Compound	Space group	Case	Method	Remark	Result
TiAlN2(001) (P4/mmm) [rock salt (100)]/HfH2(101) (I4/mmm) interface	-	-	ML-r2SCAN+rVV10	-	contact potential V_c -2.12 eV
N7Pd2Pb2	Immm	-	ML-DFT-r2SCAN	-	ε_2^inter(0.5 eV) 14.9
YHfAl6	P4/mmm	-	ML-DFT-r2SCAN	-	ε_2^inter(2 eV) 21.4
NaTlS	C2/m, #12	-	ML-DFT-r2SCAN	-	modulus of elasticity in tension 24.7 GPa
Na2NiF4	Imma, #74	-	ML-r2SCAN+U	-	energy offset of the next same-spin conduction band 0.02 eV
Hf3CoGe3	C2/m, #12	-	ML-DFT-r2SCAN	-	Fermi velocity v_F (rms) 2.64 ×10⁵ m/s
SrPt3ZnPd	P6/mmm, #191	-	ML-DFT-r2SCAN	-	volume-normalized absorption cross section of a small nanosphere in water (700–1350 nm) 4.57 μm²/μm³
Tl2Ag2US4	C2/m, #12	300 K	ML-r2SCAN+rVV10	-	C_v-weighted anharmonic phonon linewidth as % of frequency 7.59
LiTlRaO3	C2/c, #15	-	ML-DFT-HSE06	-	estimated lowest direct bandgap including spin-orbit interaction 2.42 eV
MnZn4IrO8	P4_122, #91	300 K	ML-r2SCAN+U	-	percentage contribution of four-phonon processes to the scattering of heat-carrying phonons 5.09
Ta(110) on TaC(001) (rock salt structure)	-	-	ML-r2SCAN+rVV10	this method failed a lab check	interfacial work of adhesion (bounded above by 2γ of the metal) 3.82 J/m2
ZnSiP2	C2/m, #12	As at the Si position, at the chemical potential limit most favorable to the defect	ML-r2SCAN with HSE06 band edges	further charges may be stable	formation energy at the VBM for charge state -1 2.95 eV
ScTiRu2Au4	Immm, #71	-	ML-DFT-r2SCAN	-	Debye temperature T_D 269 K
BeSiP2	Pmc21	-	ML-DFT-r2SCAN	-	r2SCAN E_g w/o SOC 1.25 eV
Ba2YNbO6	P2_1, #4	300 K	ML-DFT-r2SCAN	-	lattice thermal conductivity along the c axis 1.50 W/m-K
Mg3Zr2Cu18	Fd-3m, #227	-	ML-DFT-r2SCAN	-	vibrational free energy F_vib at T = 200 K 10.2 meV atom⁻¹
BaAgTeF	P4/nmm, #129	-	ML-r2SCAN+rVV10	-	energy offset between the first and second valence bands 0.000 eV
a-Ta0.7Ba0.21B0.09OxNy (N/(N+O) = 0.73)	-	-	ML-r2SCAN+rVV10	a learned potential made the glass	average bond length d_avg 2.268 Å
Ga2Te2S	I41md	-	ML-r2SCAN+rVV10 and r2SCAN	-	summed IR intensity ΣI_IR 1054 km/mol
Au2Rh5B2Sb	P4/mbm	-	ML-DFT-r2SCAN	-	ε_2^inter(5 eV) 8.6
Rb3Sc2YTe6	C2/m	-	ML-r2SCAN+rVV10 shifted to the HSE06 gap	-	ideal solar cell efficiency η (thickness L = 0.5 μm, direct absorption) 8.1 %
Sm2Zr2C3	C2/m, #12	-	ML-DFT-r2SCAN	-	lowest volume plasmon energy E_p 15.5 eV
RhSn2Zn5	I4/mmm, #139	-	ML-DFT-r2SCAN	-	transverse acoustic velocity 1.80 km/s
SmIrZn3	I4mm, #107	-	ML-DFT-r2SCAN	-	density of states at the Fermi energy 0.467 per eV per atom